Properties predicted by machine learning.

We ran ML-PBEsol on Ta4GeSi7 [P3212] and found that its phonon-limited resistivity at 300 K is 28.4 μΩ cm.
We ran ML-PBEsol on NiCo9Y2La2 [P-6m2] and found that its phonon-limited resistivity at 300 K is 61 μΩ cm.
When Ga3Ti6ZrHf2N12 [P1] is calculated with ML-r²SCAN, the phonon-limited resistivity at 300 K is 64 μΩ cm.
When VMn3S8 [P63mc] is calculated with ML-r²SCAN, the phonon-limited resistivity at 300 K is 141 μΩ cm.
When Sn4Nb18Sb7As3 [P-3m1] is calculated with ML-r²SCAN, the phonon-limited resistivity at 300 K is 85 μΩ cm.
We ran ML-r²SCAN on Sn2CuMg3Tm4 [P-1] and found that its phonon-limited resistivity at 300 K is 54 μΩ cm.
We ran ML-r²SCAN on Cd5Au [Cm] and found that its phonon-limited resistivity at 300 K is 7.1 μΩ cm.
When Ir6Sn2CuFe [P4/nmm] is calculated with ML-r²SCAN, the phonon-limited resistivity at 300 K is 32.0 μΩ cm.
We ran ML-r²SCAN on Hf3Sc8TiP6N2 [R-3] and found that its phonon-limited resistivity at 300 K is 83 μΩ cm.
We ran ML-r²SCAN on Ti2NbC3 [Pnma] and found that its phonon-limited resistivity at 300 K is 22.5 μΩ cm.
When Eu3Sc3Si3Au13 [Amm2] is calculated with ML-r²SCAN, the phonon-limited resistivity at 300 K is 52 μΩ cm.
We ran ML-r²SCAN on Rh3Ta [Pm-3m] and found that its phonon-limited resistivity at 300 K is 8.1 μΩ cm.